Learned estimates of DFT results for known or invented materials.

ML-r2SCAN+rVV10 run on amorphous Sr58B42 oxide (remark: a learned potential made the glass) finished: formation energy = -3.02 eV/atom
ML-r2SCAN run on CsNb(AsO4)2 (P-3) finished: mean electron mass = 1.62 electron masses
ML-r2SCAN+rVV10 run on Gd₄IrO₃(110) slab (I4̄3m, No. 217) finished: work function = 2.79 eV
ML-r2SCAN+rVV10 run on LaSb₂Se(201) slab (P4/nmm, No. 129) finished: work function = 4.11 eV
ML-r2SCAN run on film of crystalline Ru₃ScBe₄ on a-HfO₂, interfacial oxygen 4.5 nm⁻² (remark: a learned potential made the glass) finished: unrelaxed work of separation = 3.76 J/m²
ML-HSE06 run on Mg2Nb2Al4Ni (R-3) finished: estimated band gap = 0.00 eV
ML-r2SCAN run on Ni₃Cu₃Zn₂ (Pmmm, No. 47) finished: estimated band gap = 0.00 eV
ML-r2SCAN+rVV10 run on TlSbP2S6 (P21) finished: energy of formation = -0.37 eV per atom
ML-r2SCAN+rVV10 with HSE06 band edges run on Rb₂Rh₂US₆ (C2/m, No. 12), V_Rb defect, under the most favorable growth conditions for the defect (remark: further charges may be stable) finished: formation energy with Fermi level in mid gap = 0.35 eV
ML-RPBE run on Sc3Mg (Pm-3m), (111) surface finished: adsorption energy of C by RPBE = 0.69 eV
ML-HSE06 run on SnTa4O11 (P6322) finished: electronic permittivity = 5.08
ML-r2SCAN+rVV10 run on cubic LiI(100)/tetragonal CuInSe₂(110) interface (remark: this method failed a lab check) finished: work of separation = 0.35 J/m²
ML-r2SCAN run on Sr₂La(OH)₇ (P1̄, No. 2) finished: mean electron mass = 0.53 electron masses
ML-HSE06 run on plutonium oxybromide (P4/nmm, No. 129) finished: estimated band gap = 2.59 eV
ML-r2SCAN run on Mn₁₃Fe₃(311) slab (Amm2, No. 38) finished: work function = 4.17 eV
ML-r2SCAN with HSE06 band edges run on lanthanum zirconate (C2/m, No. 12), Al_Zr defect (remark: further charges may be stable) finished: transition level above valence band (+1/0) = 1.01 eV
ML-r2SCAN run on La₂Zr₅ZnFeN₇ (Cmc2₁, No. 36) finished: shear modulus = 107 GPa
ML-HSE06 + spin-orbit coupling run on Al₀.₀₆₂₅Ga₀.₉₃₇₅As₀.₈₁₂₅P₀.₁₈₇₅/In₀.₅₆₂₅Al₀.₀₆₂₅Ga₀.₃₇₅P (substrate: GaAs(001)) (remark: this method failed a lab check) finished: hole barrier from the first layer into the second = 0.39 eV
ML-r2SCAN run on Zr₇TaN₈ (P6̄m2, No. 187) finished: resistivity at 300 K = 37.8 μΩ cm
ML-r2SCAN run on Sc₃Ni₂Cu(112) slab (P4/mmm, No. 123) finished: work function = 3.43 eV
ML-r2SCAN run on Ba₃MgPtO₆ (R3̄c, No. 167) finished: bulk modulus = 105 GPa
ML-r2SCAN+rVV10 run on 1L arsenene/Mo(100) finished: unrelaxed work of separation = 4.85 J/m²
ML-r2SCAN+rVV10 with HSE06 band edges run on YCuTe₂ (P3m1, No. 156), Cr_Cu defect, under the most favorable growth conditions for the defect (remark: further charges may be stable) finished: formation energy with Fermi level in mid gap = 1.11 eV
ML-r2SCAN+rVV10 run on RbK2P (Pmmn), (201) surface finished: surface energy = 0.29 J/m²